Machine-learning estimates for materials that may not exist (not simulated directly):

According to ML-r²SCAN+U, Cr4Ag11F27 (No. 65) has a density of states at the Fermi level of 0.307 per eV per atom.
According to ML-r2SCAN, Ag4Au5 (No. 139) has a density of states at the Fermi level of 0.259 per eV per atom.
At the ML-r2SCAN level, CaCdZn4Sn2 (No. 166) shows a density of states at the Fermi level of 0.236 per eV per atom.
According to ML-r2SCAN, Cu4Au3Ga (Immm) has a density of states at the Fermi level of 0.272 per eV per atom.